# Estimates from a network trained on simulations for materials that may not exist (not calculations)

When Zn4Ta2O9 (C2/c) is calculated with ML-r²SCAN, the predicted band gap is 3.6 eV.
We ran ML-r2SCAN+rVV10 on As$_{2}$Se$_{3}$(010) on top of trigonal SiO$_{2}$(01$\bar{1}$1) (remark: this method failed a lab check) and found that its work of separation is 0.5 J/m².
We ran ML-r2SCAN+rVV10 on Cs2In3TeAu2Cl15 (#68) and found that its bulk modulus is 14 GPa.
When Sc$_{3}$AlN$_{2}$ (#63) is calculated with ML-r²SCAN, the plasma frequency is 3.5 eV.